Approximate values: calculated results with some random noise added.

Going by approximate r2SCAN, the segregation energy (from the interior of Si) for Cu as an interstitial at the interface of Si0.5Ge0.5 on Si(110) (0.6×10¹⁴ per cm²) (remark: the alloy is an ordered stand-in) should be about 0.1 eV.
With the approximate HSE06 functional, the segregation energy (from the interior of In0.5Al0.5P) for O in place of P at the interface of In0.5Al0.5P on In0.5Ga0.5P(001) (1.55×10¹⁴ per cm²) works out to 0.03 eV.
For Bi in place of Ge or Si at the interface of Ge on Si0.25Ge0.75(001) (1.59×10¹⁴ per cm²) (remark: the alloy is an ordered stand-in), the approximate r2SCAN segregation energy (from the interior of Ge) is 0.0 eV.
In the case of substitutional Fe on the Al or Ga site at the AlAs/GaAs(001) heterointerface (2D concentration of 1.56×10¹⁴ atoms per cm²), the segregation energy (from the interior of GaAs) from approximate r2SCAN is 0.0 eV.
This section concerns C in place of As at the interface of Al0.25Ga0.75As on GaAs(001) (1.56×10¹⁴ per cm²), whose segregation energy (from the interior of Al0.25Ga0.75As) in approximate HSE06 is 0.05 eV.
If you need the segregation energy (from the interior of Si0.75Ge0.25) for a substitutional Tl impurity (Ge or Si site) at the Si₀.₇₅Ge₀.₂₅-on-Si(001) interface (2D concentration of 1.69×10¹⁴ atoms per cm²) (remark: the alloy is an ordered stand-in), approximate r2SCAN gives about 0.03 eV.
Approximate r2SCAN segregation energy (from the interior of Si0.5Ge0.5) for Be_Ge or Be_Si at the Si₀.₅Ge₀.₅/Ge(001) heterointerface (2D concentration of 1.55×10¹⁴ atoms per cm²) (remark: the alloy is an ordered stand-in): about -0.5 eV.
Checked the approximate r2SCAN segregation energy (from the interior of Si) for the O interstitial at the interface between the Si layer and the underlying Si₀.₇₅Ge₀.₂₅(001) (2D concentration of 0.83×10¹⁴ atoms per cm²) (remark: the alloy is an ordered stand-in; a nearly equal site gives another shift) and got about -0.1 eV.
If you need the segregation energy (from the interior of Si) for O as an interstitial at the interface of Si0.75Ge0.25 on Si(110) (1.19×10¹⁴ per cm²) (remark: the alloy is an ordered stand-in), approximate r2SCAN gives about -0.06 eV.
The segregation energy (from the interior of Si) obtained with approximate r2SCAN for a substitutional S impurity (Ge or Si site) at the Si₀.₅Ge₀.₅-on-Si(110) interface (2D concentration of 1.19×10¹⁴ atoms per cm²) (remark: the alloy is an ordered stand-in) is about -0.1 eV.
Approximate r2SCAN predicts the segregation energy (from the interior of GaAs) for interstitial oxygen at the interface of GaAs grown on (001)-oriented germanium (2D concentration of 0.78×10¹⁴ atoms per cm²) (remark: a nearly equal site gives another shift) to be about -0.58 eV.
For substitutional P on the N site at the Al₀.₂₅Ga₀.₇₅N/GaN(0001) interface (2D concentration of 2.85×10¹⁴ atoms per cm²), approximate HSE06 gives the segregation energy (from the interior of GaN) as -0.07 eV.
The segregation energy (from the interior of Si) obtained with approximate r2SCAN for a substitutional As impurity (Ge or Si site) at the Si₀.₇₅Ge₀.₂₅-on-Si(110) interface (2D concentration of 0.6×10¹⁴ atoms per cm²) (remark: the alloy is an ordered stand-in) is 0.0 eV.
